Estimated by a model fitted to DFT

ML-r2SCAN+rVV10 run on cubic NiMnSb(111) grown on cubic K2Pt(110) (remark: this method failed a lab check: work of separation) finished: work of separation per unit area = 1.54 J m-2